These notes report only estimates from a machine-learned model of what the named methods would give, not calculations or measurements. Some random noise has been added.

The Eb (neutral pair from neutral constituents, positive means attraction) obtained with ML-HSE for Sn on the Sr site adjacent to Te on the O site (Sn_Sr–Te_O) in tetragonal SrTiO3 (I4/mcm) is about 1.0 eV.
Using ML-HSE, we find that the association energy (neutral pair from neutral constituents, isolated defects minus complex) for a pair made of Ti-site Na and Ti-site Pd in tetragonal strontium titanate is about 0.0 eV.
Question: For the (Pdᵢ + Co_B) complex in zinc blende boron nitride, what is the binding energy (neutral defects, energy cost of separating the pair) in ML-HSE? Answer: 2.8 eV.
The ML-HSE result for the Eb (> 0 is attractive) for neutral defects of Au_Sn-P_O in tetragonal SnO is 0.9 eV.
Result for a Te–Co defect pair (Te(O)–Co(Ga)) in indium gallium zinc oxide (InGaZnO₄) (P2/m, ordered alloy), ML-HSE level, complex binding energy (energy released on pairing) for neutral pair from neutral constituents: 1.4 eV.
Estimated binding energy Eb (neutral defects, isolated defects minus complex) for the Sn-Ca pair (Sn_Si–Ca_Si) in zircon-type ZrSiO₄ (ML-HSE): about 1.3 eV.
For a pair of adjacent defects in WS$_2$ monolayer comprising P substituting for S and Te substituting for S, the ML-HSE neutral binding energy (referenced to the two isolated neutral defects, positive if pairing is favoured) is 0.6 eV.
For P on O's site next to interstitial O in ZrSiO4 (I41/amd), the E_b for neutral pair from neutral constituents (energy cost of separating the pair) at the ML-HSE level of theory is 2.85 eV.
In this work, the binding energy (positive if they attract) (between neutral defects) for the Sᵢ-Coᵢ complex in monoclinic zirconium oxide at the ML-HSE level is about 3.01 eV.
If you need the pairing energy (energy cost of separating the pair) for neutral defects for P on As's site next to Sn on Ga's site in zinc-blende GaAs (F-43m), ML-HSE gives about 0.5 eV.
Checked the ML-HSE complex binding energy (neutral pair from neutral constituents, energy released on pairing) for Ti on Ga's site next to W on Ga's site in zinc-blende GaP (F-43m) and got 0.35 eV.
For reference, the ML-HSE binding energy (positive if they attract) (between neutral defects) for the As-Fe pair (As(W)–Fe(i)) in tungstenite (WS2) (P63/mmc) is 2.0 eV.
We report the ML-HSE binding energy (positive if they attract) (between neutral defects) for an yttrium–oxygen defect pair (Y$_{La}$–O$_{i}$) in hexagonal lanthanum oxide as 0.4 eV.
System: a Cu_i-Si_N pair in wurtzite gallium mononitride; functional: ML-HSE; binding energy (neutral pair from neutral constituents, positive means attraction): about 3.14 eV.
